# Surrogate-model predictions

ML-r2SCAN+rVV10 predicts that C10H12N4S5 [P-1] has an effective mass of electrons of 5.0 m₀. ML-r2SCAN+rVV10 predicts that GaGe2SbTe6 [P1] has an effective mass of electrons of 0.44 m₀. ML-r2SCAN+rVV10 predicts that SnCoBr4 [P2/m] has an effective mass of electrons of 9.1 m₀. ML-r2SCAN+rVV10 gives AgLu5Se4S4 [P-42m] an effective mass of electrons of 0.52 m₀.